Surrogate-model predictions for possibly hypothetical materials (not simulated directly):

[ML-r2SCAN meta-GGA] Nb12TaAu3 (Pmmm, #47): cohesive energy = 6.1 eV per atom
[ML-r²SCAN+rVV10] AcPtSc14Te14 (Cmcm, #63): cohesive energy = 4.9 eV per atom
[ML-r²SCAN+rVV10] CH2BrI (Pna21): cohesive energy = 3.1 eV per atom
[ML-r²SCAN+rVV10] RbCaScCl6 (P-31c, #163): cohesive energy = 4.2 eV per atom
[ML-r2SCAN meta-GGA] Sr6Al6Te4MoPd3 (Pm): cohesive energy = 3.9 eV per atom
[ML-r²SCAN+rVV10] CdY4Sb4S (Cm, #8): cohesive energy = 4.6 eV per atom
[ML-r²SCAN+rVV10] GeCa2 (Pna2_1, #33): cohesive energy = 3.5 eV per atom
[ML-r²SCAN+rVV10] KTl2SrBr5 (Cmc2_1, #36): cohesive energy = 3.3 eV per atom
[ML-r2SCAN meta-GGA] Cu4InGa11As8S8 (P-4m2, #115): cohesive energy = 3.5 eV per atom
[ML-r²SCAN+rVV10] Pa2Mn4Br5F5 (I4/mmm): cohesive energy = 4.6 eV per atom
[ML-r²SCAN+rVV10] Pt2AsTe (P-6m2, #187): cohesive energy = 4.6 eV per atom
[ML-r²SCAN+rVV10] BiIn2N5 (Pnma, #62): cohesive energy = 3.8 eV per atom
[ML-r2SCAN meta-GGA] V3RhRb (I4mm, #107): cohesive energy = 4.1 eV per atom
[ML-r²SCAN+rVV10] ThSe2I2 (C2/m): cohesive energy = 4.2 eV per atom
[ML-r2SCAN meta-GGA] SrAgVO4 (Pnma, #62): cohesive energy = 5.4 eV per atom
[ML-r²SCAN+rVV10] C9H3ClSrS2 (P-1, #2): cohesive energy = 5.6 eV per atom
[ML-r2SCAN meta-GGA] HgZn3S4 (R3m): cohesive energy = 2.8 eV per atom
[ML-r2SCAN meta-GGA] Ta2Al3Zn5W (C222, #21): cohesive energy = 3.9 eV per atom
[ML-r²SCAN+rVV10] YSbSiO5 (R-3, #148): cohesive energy = 6.1 eV per atom
[ML-r²SCAN+rVV10] Pt4CuAg3 (P2/m): cohesive energy = 4.8 eV per atom
[ML-r2SCAN meta-GGA] CoPt3Ge4 (P21/m): cohesive energy = 5.0 eV per atom
[ML-r2SCAN meta-GGA] CaNiAl5 (P4/mmm, #123): cohesive energy = 3.9 eV per atom
[ML-r2SCAN meta-GGA] Mg12Zn5Ga2Cu5 (F-43m): cohesive energy = 2.3 eV per atom
[ML-r2SCAN meta-GGA] LaMn2C2 (I4/mmm): cohesive energy = 5.3 eV per atom
[ML-r2SCAN meta-GGA] ReFe2SnC (C2/m, #12): cohesive energy = 5.4 eV per atom
[ML-r²SCAN+rVV10] BiAsPCl13 (Cmc21): cohesive energy = 2.6 eV per atom
[ML-r2SCAN meta-GGA] HfZrMoNb (P4mm): cohesive energy = 6.1 eV per atom
[ML-r2SCAN meta-GGA] Nb2Al3Ga (R-3m, #166): cohesive energy = 4.8 eV per atom
[ML-r2SCAN meta-GGA] LaYIrGe2 (C2/m): cohesive energy = 5.6 eV per atom
[ML-r²SCAN+rVV10] Li2Tl2GeSe4 (Ibam): cohesive energy = 3.3 eV per atom
[ML-r2SCAN meta-GGA] ZrZnAu2 (Pmmn, #59): cohesive energy = 4.0 eV per atom
[ML-r²SCAN+rVV10] C15H14Cl2 (P-1, #2): cohesive energy = 4.9 eV per atom